Predictions of a model fitted to DFT for possibly hypothetical materials (not first-principles results).

We ran ML-r²SCAN on Gd₂Cd₂GaGe (P6̄2m) and found that its min. plasma freq. is 1.71 eV.